Machine-learning estimates, not calculations

tetragonal SrTiO3 in I4/mcm, C on O's site next to S on O's site by ML-HSE06 -> complex binding energy for Fermi energy at the conduction band edge (energy released on pairing) -0.05 eV
diamond cubic Si in Fd-3m, Ga on Si's site next to Se on Si's site by ML-predicted HSE06 -> complex binding energy for (Ga_Si–Se_Si)⁰ formed from Ga_Si¹⁻ + Se_Si¹⁺ (energy released on pairing) 0.99 eV
3C-SiC in F-43m, interstitial Co next to interstitial F by ML-estimated HSE06 -> complex binding energy for neutral defects (energy released on pairing) 3.08 eV
sapphire (alumina), Zr–Sc defect pair (Zr_Al–Sc_Al) by estimated HSE06 -> complex binding energy for (Sc_Al–Zr_Al)¹⁻ formed from Sc_Al⁰ + Zr_Al¹⁻ (energy released on pairing) 1.01 eV
aluminum nitride, Mn–Mn defect pair (Mn_Al–Mn_Al) by estimated HSE06 -> complex binding energy for neutral defects (energy released on pairing) 0.52 eV
monoclinic zirconia in #14, C–Ba defect pair (C_O–Ba_Zr) by ML-estimated HSE06 -> complex binding energy for (Ba_Zr–C_O)⁶⁺ formed from Ba_Zr⁰ + C_O⁶⁺ (energy released on pairing) 1.64 eV
β-Si3N4 in P63/m, Ga on Si's site next to Sn on Si's site by ML-HSE06 -> complex binding energy for (Ga_Si–Sn_Si)³⁻ formed from Ga_Si¹⁻ + Sn_Si²⁻ (energy released on pairing) -0.9 eV
zinc oxide, Hf–Hf defect pair (Hf_Zn–Hf_Zn) by estimated HSE06 -> complex binding energy for Fermi energy at the valence band edge (energy released on pairing) -1.64 eV
monoclinic hafnium oxide in #14, vacancy–Na defect pair (Vac_Hf–Na_Hf) by ML-predicted HSE06 -> complex binding energy for neutral defects (energy released on pairing) 1.56 eV
bixbyite indium oxide, Ti–Na defect pair (Ti_In–Na_In) by estimated HSE06 -> complex binding energy for (Na_In–Ti_In)¹⁺ formed from Na_In⁰ + Ti_In¹⁺ (energy released on pairing) 0.45 eV
beta-Ga2O3 in C2/m, Cl on O's site next to W on Ga's site by estimated HSE06 -> complex binding energy for Fermi energy at the conduction band edge (energy released on pairing) 0.01 eV
gallium nitride, Sr–Ca defect pair (Sr_Ga–Ca_Ga) by ML-HSE06 -> complex binding energy for (Ca_Ga–Sr_Ga)²⁻ formed from Ca_Ga¹⁻ + Sr_Ga¹⁻ (energy released on pairing) -0.49 eV
rutile tin dioxide, Se–P defect pair (Se_O–P_O) by ML-estimated HSE06 -> complex binding energy for (P_O–Se_O)¹⁺ formed from P_O¹⁺ + Se_O⁰ (energy released on pairing) 0.92 eV
HZO in #7, Sr–C defect pair (Sr_Hf–C_O), an ordered alloy by ML-HSE06 -> complex binding energy for Fermi level at the host's own trapped hole's level (energy released on pairing) 0.53 eV
ceria (CeO$_{2}$), scandium at the cerium position complexed with copper at the cerium position by estimated HSE06 -> complex binding energy for (Cu_Ce–Sc_Ce)²⁻ formed from Cu_Ce¹⁻ + Sc_Ce¹⁻ (energy released on pairing) 0.48 eV
rhombohedral perovskite lanthanum aluminate, O–In defect pair (O_i–In_Al) by ML-estimated HSE06 -> complex binding energy for (In_Al–O_i)¹⁺ formed from In_Al⁰ + O_i¹⁺ (energy released on pairing) 0.08 eV
carbon in #227, Sn–Cl defect pair (Sn_C–Cl_C) by surrogate HSE06 -> complex binding energy for (Cl_C–Sn_C)¹⁺ formed from Cl_C¹⁺ + Sn_C⁰ (energy released on pairing) 0.87 eV
CuAu-type As2GaIn, Si–K defect pair (Si_Ga–K_In), an ordered alloy by ML-estimated HSE06 -> complex binding energy for (K_In–Si_Ga)⁰ formed from K_In¹⁻ + Si_Ga¹⁺ (energy released on pairing) 0.53 eV
sinoite (disilicon dinitride oxide), vacancy–Lu defect pair (Vac_Si–Lu_Si) by ML-predicted HSE06 -> complex binding energy for neutral defects (energy released on pairing) 2.84 eV
CaF2 in Fm-3m, O on F's site next to Si on F's site by ML-estimated HSE06 -> complex binding energy for (O_F–Si_F)²⁺ formed from O_F¹⁻ + Si_F³⁺ (energy released on pairing) 3.99 eV
alpha-quartz SiO2 in P3221, interstitial Na next to interstitial O by ML-HSE06 -> complex binding energy for (Na_i–O_i)¹⁺ formed from Na_i¹⁺ + O_i⁰ (energy released on pairing) 0.22 eV
gallium arsenide, Fe–Zn defect pair (Fe_i–Zn_Ga) by ML-HSE06 -> complex binding energy for (Zn_Ga–Fe_i)¹⁻ formed from Zn_Ga¹⁻ + Fe_i⁰ (energy released on pairing) 0.12 eV
anatase TiO2 in I41/amd, Cl on O's site next to interstitial Na by ML-HSE06 -> complex binding energy for Fermi level at the host's own trapped hole's level (energy released on pairing) -0.53 eV
indium phosphide, Be–F defect pair (Be_i–F_P) by ML-estimated HSE06 -> complex binding energy for (F_P–Be_i)⁰ formed from F_P⁰ + Be_i⁰ (energy released on pairing) 1.38 eV
rutile germanium dioxide, W–Li defect pair (W_Ge–Li_Ge) by surrogate HSE06 -> complex binding energy for neutral defects (energy released on pairing) 5.99 eV
zinc-blende GeSi, Zn–As defect pair (Zn_Si–As_Si), an ordered alloy by estimated HSE06 -> complex binding energy for neutral defects (energy released on pairing) 1.38 eV
germanium, Ni–N defect pair (Ni_i–N_Ge) by surrogate HSE06 -> complex binding energy for (N_Ge–Ni_i)¹⁻ formed from N_Ge¹⁻ + Ni_i⁰ (energy released on pairing) 0.79 eV